Estimated by a model fitted to DFT

Calculations on Mn5Si3-type Y5Si3 (10-10) on tetragonal TaO2 (100) with ML-r2SCAN+rVV10 yield a work of separation of 2.2 J/m².

Calculations on Im-3 IrAs3(110) on Fm-3m SrCl2(110) with ML-r2SCAN+rVV10 yield a work of separation of 0.62 J/m².

With ML-r2SCAN+rVV10, we obtain for I4/m Nb5Se4(100) on Cmcm TiSi2(010) a work of separation of 1.25 J/m².

With ML-r2SCAN+rVV10, we obtain for Pm-3n W(100) on Fm-3m ScB12(110) a work of separation of 5.25 J/m².

With ML-r2SCAN+rVV10, we obtain for I4/mmm BaO2(001) on P4/mmm TlAlF4(001) a work of separation of 0.26 J/m².

With ML-r2SCAN+rVV10, we obtain for P63/mmc Os(10-11) on I41/amd Sn(100) a work of separation of 3.58 J/m².

Calculations on rhombohedral PtTe (0001) on trigonal Li2CeP2 (0001) with ML-r2SCAN+rVV10 (remark: this method failed a lab check: work of separation) yield a work of separation of 0.69 J/m².

Calculations on orthorhombic Mo2C (111) on monoclinic InTaO4 (11-1) with ML-r2SCAN+rVV10 (remark: this method failed a lab check: work of separation) yield a work of separation of 2.59 J/m².

Calculations on I4/mmm NbPd3(101) on P-3m1 Ta2C(10-10) with ML-r2SCAN+rVV10 yield a work of separation of 5.43 J/m².

Calculations on pyrochlore Bi2Ru2O7 (111) on rhombohedral Pt3Te4 (0001) with ML-r2SCAN+rVV10 yield a work of separation of 0.6 J/m².

With ML-r2SCAN+rVV10, we obtain for a Ta (110)/CaTiO3 (100) stack (remark: this method failed a lab check: a work of adhesion's change between two substrates) a work of separation of 2.12 J/m².

Calculations on C49 ZrSi2 (010) on β-W (111) with ML-r2SCAN+rVV10 yield a work of separation of 5.15 J/m².